These calculated values have been blurred a little, so none is exact.

We consider vacancy-assisted diffusion of substitutional Si on Ta sites in WC-type tantalum nitride (P-6m2), for which the approximate r²SCAN upper limit of the migration energy for three-dimensional diffusion is 3.88 eV.
Our approximate r²SCAN estimate of the dopant energy at the interface relative to that in bulk GaAs for the Zn-for-Ga or Zn-for-In substitution at the heterointerface of In0.25Ga0.75As on (001)-oriented GaAs (incorporated dose: 1.56x10^14 at/cm2) is about 0.0 eV.
The table lists the approximate HSE06 energy at the Ge site in the second atomic layer of Si0.75Ge0.25 relative to the main interface site for the Si0.75Ge0.25/Si(001) heterojunction with Bi on an interfacial Ge or Si site (incorporated dose: 1.69x10^14 at/cm2) (remark: the alloy is an ordered stand-in) as about 0.0 eV.
Here the segregation energy E_seg from the bulk for B for Ge in plane 3 (site 3, with 2 Ge and 2 Si as neighbours) at a contact of amorphous Ti0.50(Si,Ge)0.50 on Si0.5Ge0.5, sample 1 is given by approximate HSE06 (VASP, unrelaxed) as -0.38 eV.
When phosphorene on In2Se3-tet is treated with approximate r²SCAN+rVV10 with HSE06 band edges, the conduction-band offset (phosphorene minus In2Se3-tet) is 0.32 eV.
The predicted valence-band offset (Y0.5Bi0.5GaO3 minus YGaO3) for the junction between YxBi1−xGaO3 (x = 0.5) and YGaO3, (001) orientation, at the in-plane lattice constant of YGaO3, using approximate dielectric-dependent hybrid + spin-orbit coupling, is about 1.20 eV.
Density functional theory with approximate HSE06 puts the dopant energy at the interface relative to that in bulk In0.5Ga0.5As for the Si-for-Ga or Si-for-In substitution at the heterointerface of In0.5Ga0.5As on (001)-oriented InP (incorporated dose: 1.43x10^14 at/cm2) (remark: another sort of site lies lower) at about 0.0 eV.
